Rough figures, taken from calculations and perturbed at random.

For the (Sb_Si–Te_Si) defect complex in diamond cubic Si (Fd-3m), approximate DFT (r2SCAN) gives the lowest energy found relative to the nearest pair (charge +3, 4.52 Å apart) as about -0.59 eV.
Approximate DFT (r2SCAN) lowest energy found relative to the nearest pair (charge -1, 5.02 Å apart) for the (Ca_Zr–F_O) defect complex in monoclinic ZrO2: 0.56 eV.
The approximate DFT (r2SCAN) result for the lowest energy found relative to the nearest pair (charge -1, 3.85 Å apart) of Ca on Al's site next to Ga on Al's site in alpha-Al2O3 (R-3c) is about 0.29 eV.
Density functional theory with approximate DFT (r2SCAN) puts the lowest energy found relative to the nearest pair (charge -1, 5.67 Å apart) for the (Ga_As–Se_As) defect complex in cubic GaAs at 0.4 eV.
Estimated lowest energy found relative to the nearest pair (charge -2, 4.47 Å apart) for the (Be_Ga–Zn_Ga) defect complex in beta-Ga2O3 (approximate DFT (r2SCAN)): about 0.14 eV.
Our approximate DFT (r2SCAN) estimate of the lowest energy found relative to the nearest pair (charge 0, 4.44 Å apart) for the (O_S–Se_S) defect complex in molybdenite (MoS2) (P63/mmc) is 0.11 eV.
